Machine-learning estimates for known or invented materials (not first-principles results)

Task: estimate the ML-r2SCAN result for indium holmium oxide (InHo3O6) [P2_1/m, No. 11].
Answer: high-frequency relative permittivity 4.21

Task: estimate the ML-HSE06 result for TaSbO5 [C2/c, No. 15].
Answer: high-frequency relative permittivity 4.16

Task: estimate the ML-r2SCAN result for RbVZn2SO4 [C2/m, No. 12].
Answer: electronic dielectric permittivity εel (r2SCAN meta-GGA) 3.49

Task: estimate the ML-HSE06 result for K6InF12 [R-3].
Answer: high-frequency relative permittivity 1.97

Q: What does ML-r2SCAN give for Ca5OSe4 [R-3m, No. 166]?
A: The electronic dielectric permittivity εel (r2SCAN meta-GGA) is 4.88.

Task: estimate the ML-HSE06 result for rubidium nickel oxide (RbNiO2) [I-42d, No. 122].
Answer: high-frequency relative permittivity 4.01

Q: What does ML-r2SCAN give for PaSbO5 [Cc, No. 9]?
A: The high-frequency relative permittivity is 4.35.

Task: estimate the ML-r²SCAN+U and HSE06 result for Sr2Y2V3GaPO15 [P21/c].
Answer: high-frequency relative permittivity 3.56

Task: estimate the ML-r²SCAN0 result for potassium hexafluorostannate [P-3m1, No. 164].
Answer: high-frequency relative permittivity 1.96

Q: What does ML-r2SCAN give for TlGa2AsO2 [I-4m2]?
A: The high-frequency relative permittivity is 7.59.

Task: estimate the ML-r2SCAN result for RbLiBaCaH6 [F-43m, No. 216].
Answer: high-frequency relative permittivity 3.57

Task: estimate the ML-HSE06 result for LaCO [C2/m, No. 12].
Answer: high-frequency relative permittivity 3.97